Neural-network predictions for real and hypothetical materials (not simulated directly)

PbSrSiO5 in C2/c, #15 by ML-r²SCAN => mean linear thermal expansion at 300 K 7.0 ppm/K
amorphous Ti23.1B13O60N3.8 by ML-r2SCAN+rVV10 (remark: a learned potential made the glass) => Young's modulus 100 GPa
Tc in Al at 650 K by ML-r²SCAN => free energy of segregation to grain boundaries -0.27 eV
Al4Au8La in I4/mmm, #139 by ML-r²SCAN => bulk modulus 125 GPa
2L-Pt2CsTe3 by ML-r2SCAN+rVV10 (remark: this method failed a lab check) => work of separation 0.419 J/m²
ZnMoO4 in P2/c, #13, point defect Cl_O by ML-HSE06 (remark: further charges may be stable) => transition level above valence band (0/-1) 3.37 eV
LaIr2/Si(100) Schottky contact, with segregated Pt by ML-r2SCAN with HSE06 band edges (remark: this method failed a lab check) => electron barrier 0.56 eV
BaN2 in I4/mmm by ML-r²SCAN (remark: without LO-TO splitting) => top optical phonon 1550 cm-1
TiAg2K4Ge4O13 in P4nc, #104 by ML-r²SCAN => bulk modulus 57 GPa
Sr2K3Cl2F5 in I4/mmm, #139 by ML-r²SCAN => estimated band gap 6.07 eV
AgRa3SbO6 in R-3c, #167 by ML-r²SCAN (remark: without LO-TO splitting) => top optical phonon 595 cm-1
Fe2In2BeSrGe2O12 in P-1, #2 by ML-r²SCAN => energy of formation -2.07 eV/atom
amorphous Ge oxynitride with 32% N by ML-HSE06 (remark: a learned potential made the glass) => estimated gap with tail states 3.36 eV
RhNa3Cl6 in P-31c, #163 by ML-r²SCAN (remark: without LO-TO splitting) => top optical phonon 325 cm-1
PtRhMnSc in I-4m2, #119 by ML-r²SCAN => bulk modulus 160 GPa
junction between LaScO3 and AgNb0.25Sb0.75O3, strained to BaHf0.75Ti0.25O3 (001) by an ML model of a dielectric-dependent hybrid+SOC (remark: this method failed a lab check) => electron barrier from the first layer into the second -3.66 eV
LiK5Ge2O7 in P2_1/c, #14 by ML-HSE06 => estimated band gap 5.11 eV
Si4P6S18 in C2, #5, point defect Vac_P, at the defect's most favorable μ limit by ML-r2SCAN+rVV10 with HSE06 band edges (remark: further charges may be stable) => formation energy with Fermi level in mid gap 1.65 eV
GeSeS in P2_1/c, #14, point defect As_Se by ML-r2SCAN+rVV10 with HSE06 band edges (remark: further charges may be stable) => transition level above valence band (0/-1) 1.48 eV
junction between Sr0.5Pb0.5Ti0.75Ge0.25O3 and LaAlO3, strained to Sr0.5Pb0.5Hf0.5Sn0.5O3 (001) by an ML model of a dielectric-dependent hybrid+SOC (remark: this method failed a lab check) => hole barrier from the first layer into the second 0.70 eV
junction between Al0.625Ga0.375As0.5Sb0.5 and InGaSb (In fraction 0.1875), strained to InP (001) by ML-HSE06+SOC (remark: this method failed a lab check) => hole barrier from the first layer into the second -0.83 eV
Al2InNi3Y3 in Amm2, #38 by ML-r2SCAN+rVV10 => bulk modulus 99 GPa
Tl2NiCl4(001) (P4/mmm) with a cubic CaTe(100) overlayer by ML-r2SCAN+rVV10 (remark: this method failed a lab check) => work of separation 0.30 J/m²
HfSi on AlGaN2(0001) by ML-r²SCAN => interface energy 0.65 J/m²